Output of a DFT surrogate for real and hypothetical materials:

We ran ML-r2SCAN+rVV10 on PuSn5Sb5As (P4/mmm, no. 123) and found that its spin polarisation of current is -12 %. When RbLiThTe3 (Cmcm, no. 63) is calculated with ML-r2SCAN+rVV10, the hole mass (along c) is 1.96 m_e. When the (11-20) surface of Na3B6H12Se4Br (P63mc) is calculated with ML-r²SCAN, the estimated gap at face is 3.82 eV. When MgBe2La2 (P-3m1, no. 164) is calculated with ML-r2SCAN+rVV10, the volume is 24.4 Å³/atom.